Estimated by a model fitted to DFT

{"formula": "ceria (CeO2)", "sg": "Fm-3m", "case": "complex of a Sr atom occupying a Ce site and a Cr interstitial", "xc": "surrogate HSE06", "binding energy of the complex formed via Sr_Ce(-2) + Cr_i(+3) → Sr_Ce–Cr_i(+1) [eV]": 1.37}
{"formula": "wurtzite GaN", "case": "W at a site normally held by Ga next to C substituting for N", "xc": "surrogate HSE06", "neutral-state association energy [eV]": 3.16}